These calculated values have been blurred a little, so none is exact

We ran approximate HSE06 on niobium at a hafnium site paired with a N_i interstitial in baddeleyite-type HfO2 (remark: Nb_Hf–N_i(-2) can rearrange into a lower defect; Nb_Hf–N_i can rearrange into a lower defect; N_i(-3) can rearrange into a lower defect; the host may rearrange around N_i(-3); N_i can rearrange into a lower defect) and found that its binding energy of the pair in charge state -2 is 1.39 eV.

We ran approximate r2SCAN on Cl migration by the interstitial mechanism in Si2N2O [Cmc21] (orthorhombic, charge -1) and found that its migration barrier (along [0 0 1]) is 1 eV.

We ran approximate HSE06 on Cd replacing a Ga atom next to Zn substituting for Ga in wurtzite GaN and found that its binding energy with the Fermi level at the conduction band's bottom is -0.31 eV.

We ran approximate HSE06 on a Sb atom occupying a Ge site paired with an extra, interstitial H atom in diamond-cubic Ge [Fd-3m] and found that its binding energy with pair and constituents neutral is 1.76 eV.